Surrogate-model predictions

germanium, P on Ge's site next to interstitial C
functional: ML-HSE06
binding energy at E_F = mid-gap: 0.59 eV

silicon, Ag_Si-Mn_i pair
functional: estimated HSE06
binding energy (attraction positive) for Ag_Si(-1) + Mn_i(0) → Ag_Si–Mn_i(-1): 1.85 eV

4H-SiC, extra Na atom between lattice sites immediately neighbouring the Al-on-C substitution
functional: ML-HSE06
binding energy of the pair in charge state +2: 0.15 eV

In0.5Ga0.5As, with In and Ga in alternate (001) planes (the real alloy is mostly random), Ag_In-Si_In complex
functional: estimated HSE06
binding energy at E_F = the valence band's top: 0.26 eV

zinc-blende InP in F-43m, Se on P's site next to interstitial C
functional: ML-predicted HSE06
complex binding energy, Se_P(+1) + C_i(0) → Se_P–C_i(+1): 0.2 eV

wurtzite GaN, As_N substitution paired with Zr at a Ga site
functional: ML-estimated HSE06
binding energy (positive if they attract) (Fermi level at the conduction band's bottom): -0.14 eV

InGaZnO4 in P2/m, Ta on the In sublattice directly beside a vacancy left by a missing In atom, an ordered alloy
functional: estimated HSE06
Fermi-level-dependent binding energy at mid-gap: 2.48 eV

cubic Y2O3, Sn-on-Y substitution in the first coordination shell of Li on the Y sublattice
functional: ML-HSE06
binding energy (positive if they attract) (Li_Y(+1) + Sn_Y(+1) → Li_Y–Sn_Y(+2)): 0.48 eV

wurtzite ZnO, nearest-neighbor pair of a Cu atom at an interstitial site and Sb substituting for Zn
functional: ML-estimated HSE06
fixed-charge binding energy for Sb_Zn(+1) + Cu_i(+1) + e⁻ → Sb_Zn–Cu_i(+1): -0.09 eV

Hf0.5Zr0.5O2 in hafnia's polar orthorhombic form, with Hf and Zr in alternate (001) planes, Zn_Zr-K_i complex
functional: surrogate HSE06
stabilization energy of the pair in Zn_Zr(+1) + K_i(+1) → Zn_Zr–K_i(+2): 0.63 eV

monoclinic ZrO2 in P21/c, Sr_Zr substitutional defect directly beside C substituting for Zr
functional: ML-HSE06
binding energy (positive if they attract) (C_Zr(-4) + Sr_Zr(-2) → C_Zr–Sr_Zr(-6)): -0.75 eV

α-Al2O3, Cd on Al's site next to interstitial Li
functional: ML-HSE06
binding energy for E_F pinned at the conduction band's bottom: 0.5 eV

zinc-blende GaAs, O_As-Li_i complex
functional: ML-predicted HSE06
binding energy (positive if they attract) (O_As(+1) + Li_i(+1) → O_As–Li_i(+2)): -0.14 eV

tetragonal SnO, V_O-Mn_i complex
functional: ML-estimated HSE06
binding energy for E_F pinned at the valence band's top: 0.45 eV

β-Ga2O3, As on O's site next to Hf on Ga's site
functional: ML-HSE06
binding energy (positive if they attract) (Fermi level at the conduction band's bottom): 0.21 eV

β-Si3N4, Hf on Si's site next to a vacancy of N
functional: estimated HSE06
neutral complex dissociation energy: 1.78 eV